| Compound | Space group | Functional | Remark | Result |
|---|---|---|---|---|
| Ta₃Al₂C (100)/PaN (100) junction | - | ML-r2SCAN+rVV10 | this method failed a lab check | work per unit area to separate the interface into two free surfaces 3.46 J/m2 |
| non-crystalline Ga-Se-Sb (34 at.% Se and 30 at.% Sb, balance Ga) | - | ML-HSE06 | a learned potential made the glass | estimated energy gap excluding band tails 1.74 eV |
| Ni3RhSe4 | P-43m | ML-r2SCAN+rVV10 | - | bulk modulus B0 66 GPa |
| Cs2LiBrCl6 | I4/mmm | ML-r2SCAN+rVV10 | - | effective mass (holes) 2.42 m_e |
| Ca3Mn4Cr2B18 | Immm | ML-r2SCAN | - | estimated electronic band gap 0.00 eV |
| monoclinic Ag1 Si1 Zr2 | P2/m | ML-r2SCAN | - | estimated electronic band gap 0.00 eV |
| monoclinic Au1 Cs1 Ge1 Se3 | C2/m | ML-HSE06 | - | estimated electronic band gap 1.94 eV |
| Ti₆O (101̄1)/Cu₂S (101) interface | - | ML-r2SCAN+rVV10 with HSE06 band edges | this method failed a lab check | barrier height ΦBn 0.54 eV |